Crystal, Method, Remark, n-type Schottky barrier [eV]
ZrGa2/AlAs(110), ML-r²SCAN with HSE06 band edges, this method failed a lab check, 0.72
Ni2In on BP(110), ML-r²SCAN with HSE06 band edges, this method failed a lab check, 1.35
TiIr/Si(001), ML-r²SCAN with HSE06 band edges, this method failed a lab check, 0.39
Ti3Au on 6H-SiC(0001), ML-r²SCAN with HSE06 band edges, this method failed a lab check, 0.76